Machine-learning estimates, not calculations

Crystal  Method  Remark  Result
P6222 TaGe2 (0001)/R-3c InF3 (0001)  surrogate r2SCAN+rVV10  this method failed a lab check: work of separation  interface separation energy 1.23 J/m2
Fm-3m NbN (100)/I4/mmm Ba2SnO4 (001)  surrogate r2SCAN+rVV10  this method failed a lab check: work of separation  interface separation energy 0.73 J/m2
Fm-3m Ir(110) on P-3m1 CaI2(0001)  surrogate r2SCAN+rVV10  this method failed a lab check: work of separation  interface separation energy 0.58 J/m2
Cmcm NbB (001)/I4/mmm WSi2 (101)  surrogate r2SCAN+rVV10  -  interface separation energy 5.52 J/m2
Fm-3m Co (110)/C2/c LiTa3O8 (110)  surrogate r2SCAN+rVV10  this method failed a lab check: work of separation  interface separation energy 0.7 J/m2
Pnma TiSi (001)/Im-3m Li (100)  surrogate r2SCAN+rVV10  -  interface separation energy 1.77 J/m2
Nb-terminated Nb2AlC (0001)/Zr (0001) interface  surrogate r2SCAN+rVV10  this method has passed no lab check, and failed one on pairs that react  work of interfacial separation per unit area 4.56 J/m2
Fm-3m ScSe(100) on P42/nmc HfO2(100)  surrogate r2SCAN+rVV10  this method failed a lab check: work of separation  interface separation energy 1.07 J/m2
P63/mmc YSF (10-10)/R-3m Sr2NBr (10-14)  surrogate r2SCAN+rVV10  -  interface separation energy 0.52 J/m2
F-43m LiZnN(100) on Pmn21 AgCd2GaS4(100)  surrogate r2SCAN+rVV10  -  interface separation energy 0.82 J/m2
Im-3m Na (111)/P63/mmc Cd (10-11)  surrogate r2SCAN+rVV10  -  interface separation energy 0.98 J/m2
Pm-3m BaSnO3 (110)/Fdd2 Au2O3 (110)  surrogate r2SCAN+rVV10  -  interface separation energy 2.26 J/m2
Fm-3m Ni (111)/P-3m1 Ta2C (0001)  surrogate r2SCAN+rVV10  -  interface separation energy 5.53 J/m2
P21/m Ta2Se3 (10-1)/I41/amd Sn (100)  surrogate r2SCAN+rVV10  -  interface separation energy 0.49 J/m2
P63mc GaN (10-10)/Immm K2PtS2 (011)  surrogate r2SCAN+rVV10  -  interface separation energy 0.63 J/m2
R-3m TlBiS2(0001) on P63mc PbI2(0001) [4H polytype]  surrogate r2SCAN+rVV10  -  interface separation energy 0.2 J/m2